At the ML-DFT-r2SCAN level, glassy Si0.58B0.3Zr0.12O1.415N0.29 (remark: a learned potential made the glass) shows a low-frequency dielectric constant of 5.5. According to ML-DFT-r2SCAN, rhombohedral Rh2PtIn4Zn8Al2 (space group R3) has a modulus of rigidity (G) of 41 GPa. According to ML-DFT-r2SCAN, the hexagonal Ga2Si5BPt4(0001) surface (space group P-62m) has a r²SCAN adsorption energy of S of -1.1 eV. According to ML-HSE06+SOC, the CdS0.0625Se0.625Te0.3125/InAs1−xPx (x = 0.625) heterojunction on a (001) GaSb substrate (remark: this method failed a lab check) has a band offset CBM(InAs0.375P0.625) − CBM(CdS0.0625Se0.625Te0.3125) of -0.1 eV. According to ML-DFT-r2SCAN, monoclinic Ti2SbCu3 (space group C2/c) has a formation energy from the elements of -0.2 eV atom⁻¹. At the ML-r2SCAN+rVV10 level, the orthorhombic Ag4B2WS8(012) surface (space group Pna2_1) shows a specific surface energy of 0.3 J/m2. At the ML-r2SCAN with HSE06 band edges level, a Mn_Ga center in tetragonal Ga2MnGeN4 (space group I-42m) (growth conditions giving the lowest defect formation energy) (remark: further charges may be stable) shows a defect formation energy E^f for a mid-gap Fermi level of 0.8 eV. According to ML-DFT-r2SCAN, amorphous Zr69P31 oxide (remark: a learned potential made the glass) has a low-frequency dielectric constant of 15.